Surrogate-model predictions

Calculations on the Be_Al-Cl_i complex in α-aluminum oxide with estimated HSE06 yield an association energy (energy released on pairing) for Be_Al[1-] + Cl_i[1+] ⇌ (Be_Al–Cl_i)[0] of 1.55 eV.